Ba4Al3Cu2Sn9 (Cm, No. 8) / ML-r2SCAN / characteristic Debye temperature Θ: 226 K
Mg2TiSiN4 (Pmn2_1, No. 31), T = 300 K / ML-r2SCAN / frequency at 50% cumulative lattice thermal conductivity: 104 1/cm
Ba2Bi2O5 (Pnma) / ML-r2SCAN / Debye temperature from the mean lattice vibrational frequency: 444 K
Y2InBi (P4/mmm, No. 123) / ML-r2SCAN / cell volume per atom: 28.2 Å³/atom
Y3Pa2Ag4 (P-3m1) / ML-r2SCAN / lightness (L*): 80.1
RhZnIn (I4/mmm, No. 139) / ML-r²SCAN+rVV10 / total density of states (TDOS) at EF: 0.362 per eV per atom
Ca3Pd4Ge4 (I-43m, No. 217) / ML-r2SCAN / R at λ = 633 nm: 52.6 %
MgTiCo2 (P4/mmm) / ML-r2SCAN / largest spin magnetic moment in an atom-centered sphere: 1.18 μ_B